These calculated values have been blurred a little, so none is exact

## ceria (CeO2) (Fm-3m), nearest-neighbour configuration of an empty O lattice site and a single Sc atom replacing Ce
approximate HSE06 results
remark: a lower state of Sc_Ce–v_O(0) may be missing; a lower state of v_O(0) may be missing
binding energy (positive if they attract) (between neutral defects): 2.9 eV

## monoclinic ZrO2, F_O-F_i complex
approximate HSE06 results
remark: F_O–F_i can rearrange into a lower defect
transition level above valence band (+1/0): 0.48 eV

## BN (F-43m), titanium migration by the vacancy mechanism, zinc-blende, on B's site, paired with a vacancy of B, charge -2
approximate HSE06 results
kinetic barrier to long-range diffusion (in all three dimensions): 5.14 eV

## 4H-SiC, Cl_C-Ga_Si complex
approximate HSE06 results
neutral-state association energy: 3.61 eV

## Al2O3 (R-3c), Mn migration by the interstitial mechanism, corundum, charge +3, unpaired electrons: 2
approximate r2SCAN results
remark: If the spin changes on the way, to 4 unpaired electrons, the barrier in r2SCAN could be as low as 2.45 eV; In HSE06 the form with 4 unpaired electrons is 0.11 eV lower, and its own barrier is 2.27 eV
migration enthalpy (in all three dimensions): 3.66 eV

## A-type La2O3, substitutional aluminum on the lanthanum sublattice
approximate HSE06 results
E_C − ε(0/-1): 0.57 eV

## rutile TiO2, F occupying one O site and one F atom in place of a host O atom side by side
approximate HSE06 results
remark: sensitive to the host's soft mode
binding energy of the neutral pair: -0.2 eV

## Ga2O3 (C2/m), migration of interstitial Ta, β-phase, charge +3
approximate r2SCAN results
remark: In r2SCAN a form with the displaced host atom further from the guest, or the host further rearranged, lies up to 0.5 eV below the lowest compact form
long-range migration barrier (along [0 0 1]): 1.19 eV

## zinc-blende InP, S_P-Zn_In pair
approximate HSE06 results
binding energy of the neutral pair: 1.47 eV

## wurtzite AlN, single N interstitial directly beside interstitial H
approximate HSE06 results
position of the +2/+1 level above the VBM: 0.03 eV

## low quartz (SiO2), Cu_i defect and Mg substituting for Si side by side
approximate HSE06 results
remark: Mg_Si–Cu_i(+1) can rearrange into a lower defect; Mg_Si–Cu_i can rearrange into a lower defect
+2/+1 charge-state transition energy above the VBM: 0.41 eV

## TaN (P-6m2), Ti on the Ta site paired with a Ta vacancy, WC-type
approximate r2SCAN results
migration enthalpy (within the (0 0 1) plane): 3.64 eV

## YF3, interstitial Mg with charge +2, orthorhombic
approximate r2SCAN results
energy barrier for diffusion (excluding formation) (along [0 1 0]): 1.6 eV

## zinc-blende ZnTe, V_Zn vacancy beside the Zn vacancy
approximate HSE06 results
remark: v_Zn–v_Zn can rearrange into a lower defect
transition level below conduction band (-2/-3): 1.23 eV

## rhombohedral perovskite LaAlO3, V_O-V_O pair
approximate HSE06 results
binding energy of the +1 complex: 0.04 eV

## hafnon, HfSiO4, nearest-neighbour configuration of the Si_Hf substitutional defect and the Ti-on-Hf substitution
approximate HSE06 results
thermodynamic +1/0 level above the valence band: 0.7 eV